bilayer V₂PdSe₆; ML-r2SCAN+rVV10 (remark: this method failed a lab check); work of separation: 0.38 J/m²